Estimates, from a fitted model

Columns: ML-estimated band gap [electron volts]; ML-estimated enthalpy of formation from the elements [eV/atom]; ML-estimated Debye temperature θ_D [K]; ML-estimated bulk modulus [GPa]
LiYTe2 [Fm-3m, No. 225], 1.97 -1.49 220 33.3
Ga1.89Sn0.11O3, 4.91 -2.22 540 182
Cs2ZrBr5.7Cl0.3, 3.52 -1.98 130 12.3
Sr2CdSeO6, 3.76 -2.12 380 123
Zn0.76Hg0.24Te, 1.29 -0.47 190 46.9
P4GaSbS9, 2.37 -0.41 220 19.6
KFeTe1.6Mo0.4O8, 2.23 -1.55 360 67
BiRb4Sb3Se7, 0.93 -0.74 150 20.9
Nd3TlGe2S8I2, 2.43 -1.39 210 36.5
Na2MgGeS4, 3.57 -1.19 300 33.9
Eu2S3, 1.69 -2.18 260 81
Sn0.8Ba0.2S [Fm-3m], 1.37 -0.86 220 38.3
Ca3SiS [Imma, No. 74], 1.06 -1.21 360 46.7
AuBr0.99H0.01, 2.64 -0.06 74 13.3
V2S9, 1.34 -0.53 220 16.4
Li3AsSe3, 2.15 -0.94 220 24.3